A fitted model's guesses:

With ML-r2SCAN+rVV10, we obtain for C6H3Li2N3O7 (P21) a hole eff. mass of 11 m_e.
With ML-r2SCAN, we obtain for SrZnF6 (P-1) a hole eff. mass of 4 m_e.
Calculations on YIn3Se6 (P21/m) with ML-r2SCAN+rVV10 yield a hole eff. mass of 1.0 m_e.
Calculations on K3ZnI5 (I4/mcm) with ML-r2SCAN+rVV10 yield a hole eff. mass of 1.7 m_e.
With ML-r2SCAN+rVV10, we obtain for C2H12O4N (P2/c) a hole eff. mass of 10 m_e.
With ML-r2SCAN, we obtain for Pb2CoTeO6 (P-1) a hole eff. mass of 4 m_e.
Calculations on Bi3(WO6)(BO3) (P63) with ML-r2SCAN yield a hole eff. mass of 1.8 m_e.
With ML-r2SCAN+rVV10, we obtain for GeAsH (P3m1) a hole eff. mass of 0.4 m_e.
With ML-r2SCAN, we obtain for CsBe2PuF8 (R32) a hole eff. mass of 48 m_e.
Calculations on Cu2ThO2F4 (C2/m) with ML-r2SCAN yield a hole eff. mass of 5 m_e.
With ML-r2SCAN+rVV10, we obtain for C4H5ON2Br (P-1) a hole eff. mass of 5 m_e.
With ML-r2SCAN, we obtain for Ca2GaAlSe5 (Cmc2_1) a hole eff. mass of 1.2 m_e.